{"compound": "Sb(0001) on top of VSi-terminated V3Si(001)", "method": "ML-r2SCAN+rVV10", "spacing [Å]": 1.8}
{"compound": "Pt(001) on Ta2C(01−11) (anti-CdI2 structure)", "method": "ML-r2SCAN+rVV10", "spacing [Å]": 2.0}
{"compound": "Ta(110) on Zr-ended Zr2SnC(0001) (211 MAX structure)", "method": "ML-r2SCAN+rVV10", "spacing [Å]": 2.6}
{"compound": "Cr(110) on top of MoB(112)", "method": "ML-r2SCAN+rVV10", "spacing [Å]": 1.7}
{"compound": "Zn(0001) on top of Li3PO4(010)", "method": "ML-r2SCAN+rVV10", "spacing [Å]": 2.7}
{"compound": "Pt(111) on top of Mo-terminated Mo2B(001)", "method": "ML-r2SCAN+rVV10", "spacing [Å]": 2.2}
{"compound": "Pd(001) on top of ZrC(110)", "method": "ML-r2SCAN+rVV10", "spacing [Å]": 1.8}
{"compound": "RuAl(110) on MoB2(01−12) (rhombohedral MoB2 structure)", "method": "ML-r2SCAN+rVV10", "spacing [Å]": 1.8}
{"compound": "La(001) on top of V-terminated V3Si(001)", "method": "ML-r2SCAN+rVV10", "spacing [Å]": 2.1}
{"compound": "Pt(001) on top of MoB(110)", "method": "ML-r2SCAN+rVV10", "spacing [Å]": 1.5}
{"compound": "CuAu(101) on top of Si-terminated Mo5Si3(110)", "method": "ML-r2SCAN+rVV10", "spacing [Å]": 1.7}
{"compound": "Os(0001) on top of NbC(110)", "method": "ML-r2SCAN+rVV10", "spacing [Å]": 1.9}
{"compound": "Rh(111) on top of Sn-terminated Zr2SnC(0001)", "method": "ML-r2SCAN+rVV10", "spacing [Å]": 2.2}
{"compound": "Os(0001) on Ta2Si(101) (CuAl2 structure)", "method": "ML-r2SCAN+rVV10", "spacing [Å]": 2.0}
{"compound": "Bi(0001) on TiSi-ended Ti5Si3(10−11) (Mn5Si3 structure)", "method": "ML-r2SCAN+rVV10", "spacing [Å]": 1.6}
{"compound": "Rh(001) on top of B-terminated W2B(001)", "method": "ML-r2SCAN+rVV10", "spacing [Å]": 1.4}
{"compound": "Rh(111) on top of V-terminated SrVO3(001)", "method": "ML-r2SCAN+rVV10", "spacing [Å]": 2.1}
{"compound": "Sb(0001) on top of ZrSi(210)", "method": "ML-r2SCAN+rVV10", "spacing [Å]": 2.3}
{"compound": "Ga(010) on top of Ni2Si(100)", "method": "ML-r2SCAN+rVV10", "spacing [Å]": 1.4}
{"compound": "Ag(111) on top of CoSi2(111)", "method": "ML-r2SCAN+rVV10", "spacing [Å]": 2.1}
{"compound": "Mo(110) on top of Sn-terminated SrSnO3(010)", "method": "ML-r2SCAN+rVV10", "spacing [Å]": 1.5}
{"compound": "Cu3Au(111) on Sc2Si2O7(111) (thortveitite structure)", "method": "ML-r2SCAN+rVV10", "spacing [Å]": 2.1}
{"compound": "AgMg(110) on top of InTaO4(010)", "method": "ML-r2SCAN+rVV10", "spacing [Å]": 1.8}
{"compound": "Rh(001) on SnO(001) (litharge structure)", "method": "ML-r2SCAN+rVV10", "spacing [Å]": 2.0}